These calculated values have been blurred a little, so none is exact.

For diffusion of Au-site Ni via Au vacancies in Au (Fm$\bar{3}$m, fcc) (remark: 2 of the search's elastic bands or relaxations gave no result, which could hide a lower path), the vacancy formation energy E$_f$ expected from approximate r²SCAN is 0.31 eV.
Question: For diffusion of Ti-site Cu via Ti vacancies in Ti (P6$_3$/mmc, hcp), what is the vacancy formation energy E$_f$ in approximate r²SCAN? Answer: about 2.28 eV.
Going by approximate r²SCAN, the vacancy formation energy E$_f$ for diffusion of Ag-site Ti via Ag vacancies in Ag (Fm$\bar{3}$m, fcc) should be 1.05 eV.
Within the approximate r²SCAN approximation, the vacancy formation energy E$_f$ for diffusion of Nb-site vanadium via Nb vacancies in Nb (Im$\bar{3}$m, bcc) takes the value 3.06 eV.
Approximate r²SCAN | W migration by the vacancy mechanism in Al (Fm-3m, fcc, on Al's site, paired with a vacancy of Al) | vacancy formation energy E$_f$ | 0.68 eV
We consider diffusion of Nb-site Si via Nb vacancies in Nb (Im$\bar{3}$m, bcc), for which the approximate r²SCAN vacancy formation energy E$_f$ is 3.18 eV.
The approximate r²SCAN prediction for the vacancy formation energy E$_f$ of W migration by the vacancy mechanism in Ru (P63/mmc, hcp, on Ru's site, paired with a vacancy of Ru) is about 3.06 eV.
Next is diffusion of Nb-site Si via Nb vacancies in Nb (Im$\bar{3}$m, bcc), where approximate r²SCAN puts the vacancy formation energy E$_f$ at about 2.98 eV.
